Estimated by a model fitted to DFT

V₂AlC(0001) (P6₃/mmc)/BaSiN₂(010) (Cmce) stack by estimated r2SCAN+rVV10 (remark: this method failed a lab check: work of separation) → work of separation 0.73 J/m²
CrB(111) (Cmcm)/CaF₂(111) (Fm-3m) stack by estimated r2SCAN+rVV10 (remark: this method failed a lab check: work of separation) → work of separation 0.54 J/m²
Mg₃P₂(110) (Ia-3)/LaYO₃(001) (Pnma) stack by estimated r2SCAN+rVV10 → work of separation 1.71 J/m²
I4/mmm SrGa4(112) on Fm-3m PbS(110) by estimated r2SCAN+rVV10 (remark: this method failed a lab check: work of separation) → work of separation 0.94 J/m²
Zr₂Si(211) (I4/mcm)/KI(110) (Fm-3m) stack by estimated r2SCAN+rVV10 (remark: this method failed a lab check: work of separation) → work of separation 0.57 J/m²
SrTl(110) (Pm-3m)/Pb₂ZrTiO₆(100) (I4mm) [perovskite (110)] stack by estimated r2SCAN+rVV10 (remark: this method failed a lab check: work of separation) → work of separation 1.94 J/m²
Li(110) (Im-3m)/LaLuO₃(001) (Pnma) stack by estimated r2SCAN+rVV10 (remark: this method failed a lab check: work of separation) → work of separation 1.23 J/m²
Pbcn Mo2C(111) on P4/mmm TiAl(001) by estimated r2SCAN+rVV10 → work of separation 4.68 J/m²
Pm-3m NdHg(111) on C2/m TaAs2(20-1) by estimated r2SCAN+rVV10 → work of separation 2.21 J/m²
P21/m TaSe3(001) on R-3m NiBr2(0001) by estimated r2SCAN+rVV10 (remark: this method failed a lab check: work of separation) → work of separation 0.23 J/m²
Pm-3m Ni3Ge(111) on R-3 ZnSnF6(01-12) by estimated r2SCAN+rVV10 (remark: this method failed a lab check: work of separation) → work of separation 0.43 J/m²
BaSnO₃(100) (Pm-3m)/AlInAs₂(001) (P-4m2) [zincblende (100)] stack by estimated r2SCAN+rVV10 → work of separation 1.36 J/m²
Ag(100) (Fm-3m)/ZnCl₂(100) (Pna2₁) stack by estimated r2SCAN+rVV10 (remark: this method failed a lab check: work of separation) → work of separation 0.81 J/m²
MnPt(110) (P4/mmm)/PtIn₂(110) (Fm-3m) stack by estimated r2SCAN+rVV10 → work of separation 2.62 J/m²
Fm-3m ScS(100) on P63/mmc Nb4AlC3(0001) by estimated r2SCAN+rVV10 → work of separation 2.28 J/m²
Pt(001)/Ca-terminated orthorhombic perovskite-type CaTiO₃(010) interface by estimated r2SCAN+rVV10 (remark: this method failed a lab check: a work of adhesion's change between two substrates) → work of separation 1.28 J/m²
Sr(001)/rutile-type SnO₂(100) interface by estimated r2SCAN+rVV10 (remark: this method failed a lab check: a work of adhesion's change between two substrates) → work of separation 2.29 J/m²
Ta₃B₂(110) (P4/mbm)/MgAl₂C₂(0001) (P-3m1) stack by estimated r2SCAN+rVV10 (remark: this method failed a lab check: work of separation) → work of separation 3.11 J/m²
K₂Pt(111) (Fm-3m)/BN(0001) (P6₃/mmc) stack by estimated r2SCAN+rVV10 → work of separation 0.31 J/m²
CaSnO₃(100) (Pnma)/CaTiO₃(001) (Pnma) stack by estimated r2SCAN+rVV10 → work of separation 2.94 J/m²
PaAs(100) (Fm-3m)/Cu(111) (Fm-3m) stack by estimated r2SCAN+rVV10 → work of separation 2.23 J/m²
ZnF₂(100) (P4₂/mnm)/HfSiO₄(110) (I4₁/amd) stack by estimated r2SCAN+rVV10 → work of separation 2.06 J/m²
BiAlO₃(11-20) (R3c)/KMgF₃(110) (Pm-3m) stack by estimated r2SCAN+rVV10 → work of separation 1.84 J/m²
NdGa₂(0001) (P6/mmm)/LuNbO₄(010) (C2/c) stack by estimated r2SCAN+rVV10 (remark: this method failed a lab check: work of separation) → work of separation 1.41 J/m²